Estimates, from a fitted model

Columns: ML-estimated fundamental band gap [eV]; ML-estimated thermal conductivity [W/(m K)]; ML-estimated static relative permittivity
Bi$_{0.9}$Sb$_{0.1}$P$_{3}$Pb$_{3}$O$_{12}$: 3.74 1.1 28
Ca$_{2}$GdTaO$_{6}$: 4.75 2.3 27
Ga$_{2}$NiSe$_{4}$: 1.17 3.7 11
Ga1.05Cu0.4Se2.6: 1.50 2.3 12
Mg$_{0.6}$Ca$_{0.4}$O: 7.13 12 12
BaMgGeSe$_{4}$: 2.48 1.0 10
Hf0.2Zr0.8Se2: 1.00 3.8 40
As3CCl7N4: 4.00 1.2 6.1